Estimated by a model fitted to DFT

Calculations on a PtIn2(111) [Fm-3m]/SnSb2Te4(0001) [R-3m] junction with estimated r²SCAN+rVV10 (remark: this method failed a lab check: work of separation) yield a work of separation (WoS) of 0.63 J/m2.
Calculations on a V3B2(201) [P4/mbm]/NdScO3(100) [Pnma] junction with estimated r²SCAN+rVV10 (remark: this method failed a lab check: work of separation) yield a work of separation (WoS) of 2.71 J/m2.
Calculations on P4/nmm TaMoN(001) on Pm-3m LaPd3(111) with estimated r²SCAN+rVV10 yield a work of separation (WoS) of 1.86 J/m2.
Calculations on a RuO2(110) [P4_2/mnm]/ScNiBi(110) [F-43m] junction with estimated r²SCAN+rVV10 (remark: this method failed a lab check: work of separation) yield a work of separation (WoS) of 2.61 J/m2.
Calculations on I-42m Cu2ZnGeSe4(001) on Pnma SrSnO3(001) with estimated r²SCAN+rVV10 yield a work of separation (WoS) of 0.79 J/m2.
With estimated r²SCAN+rVV10, we obtain for P63/mmc Ta3AlC2(0001) on Pm-3m VIr3(111) a work of separation (WoS) of 5.98 J/m2.
Calculations on a Ca(100) [Fm-3m]/Ta2C(0001) [P-3m1] junction with estimated r²SCAN+rVV10 yield a work of separation (WoS) of 2.08 J/m2.
With estimated r²SCAN+rVV10, we obtain for a Ta4AlC3(0001) [P6_3/mmc]/NbGe2(10-10) [P6_222] junction a work of separation (WoS) of 3.94 J/m2.